Machine-learning estimates for real and hypothetical materials:

According to ML-r²SCAN+U shifted to the HSE06 gap, BaCu4TaO(PO4)4 in P4212, no. 90 has a birefringence (λ = 589 nm) of 0.043.
According to ML-r²SCAN shifted to the HSE06 gap, Rb2Al2As2O7 in P-3m1, no. 164 has a birefringence (λ = 589 nm) of 0.055.
At the ML-r²SCAN+rVV10 shifted to the HSE06 gap level, KAg3S2 in P-4m2, no. 115 shows a birefringence (λ = 589 nm) of 0.131.
At the ML-r²SCAN+rVV10 shifted to the HSE06 gap level, Ba3As2S8 in R-3m, no. 166 shows a birefringence (λ = 589 nm) of 0.047.
According to ML-r²SCAN shifted to the HSE06 gap with spin–orbit coupling, NaYTeSe in R3m, no. 160 has a birefringence (λ = 589 nm) of 0.28.
According to ML-r²SCAN shifted to the HSE06 gap, K2Ra2BaO4 in R-3c, no. 167 has a birefringence (λ = 589 nm) of 0.038.
At the ML-r²SCAN+U shifted to the HSE06 gap level, Rb2K3AtO6 in C2/m, no. 12 shows a birefringence (λ = 589 nm) of 0.027.
At the ML-r²SCAN+U shifted to the HSE06 gap level, PdMoO3F2 in Cmcm, no. 63 shows a birefringence (λ = 589 nm) of 0.39.
At the ML-r²SCAN shifted to the HSE06 gap level, K2ReO2F4 in Cmc21 shows a birefringence (λ = 589 nm) of 0.159.
At the ML-r²SCAN shifted to the HSE06 gap with spin–orbit coupling level, AgMg4(AsO4)3 in I-42d, no. 122 shows a birefringence (λ = 589 nm) of 0.028.
At the ML-r²SCAN+rVV10 shifted to the HSE06 gap level, C2H8In2F6LiNO in Cmcm, no. 63 shows a birefringence (λ = 589 nm) of 0.0244.
According to ML-r²SCAN+rVV10 shifted to the HSE06 gap, Cs3HBrCl in P21/m has a birefringence (λ = 589 nm) of 0.0093.
At the ML-r²SCAN+U shifted to the HSE06 gap level, SrCr3CuBr4F10 in Cmmm, no. 65 shows a birefringence (λ = 589 nm) of 0.56.
At the ML-r²SCAN+rVV10 shifted to the HSE06 gap level, BiGaSe3 in P21/m shows a birefringence (λ = 589 nm) of 0.59.
According to ML-r²SCAN shifted to the HSE06 gap, Cs3Fe2MgF9 in P-3m1, no. 164 has a birefringence (λ = 589 nm) of 0.0026.
At the ML-r²SCAN shifted to the HSE06 gap with spin–orbit coupling level, CsTlPb2Cl6 in R3 shows a birefringence (λ = 589 nm) of 0.050.
At the ML-r²SCAN shifted to the HSE06 gap level, PaVSiO6 in P312, no. 149 shows a birefringence (λ = 589 nm) of 0.053.
According to ML-r²SCAN shifted to the HSE06 gap, Cu2CoB2O6 in P21/c has a birefringence (λ = 589 nm) of 0.27.
At the ML-r²SCAN+U shifted to the HSE06 gap level, Rb2Ca(TiO3)2 in R-3m shows a birefringence (λ = 589 nm) of 0.122.
According to ML-r²SCAN+U shifted to the HSE06 gap, Mg5VCd3Fe3Si6O24 in P-1, no. 2 has a birefringence (λ = 589 nm) of 0.056.
According to ML-r²SCAN+U shifted to the HSE06 gap, Nb3Fe6Bi3O20 in C2, no. 5 has a birefringence (λ = 589 nm) of 0.232.
According to ML-r²SCAN+rVV10 shifted to the HSE06 gap, FrH2Br3 in P42/n, no. 86 has a birefringence (λ = 589 nm) of 0.127.
At the ML-r²SCAN+rVV10 shifted to the HSE06 gap level, Tl2S2 in Immm, no. 71 shows a birefringence (λ = 589 nm) of 0.76.
At the ML-r²SCAN+U+rVV10 shifted to the HSE06 gap level, CuMoF6 in R3 shows a birefringence (λ = 589 nm) of 0.68.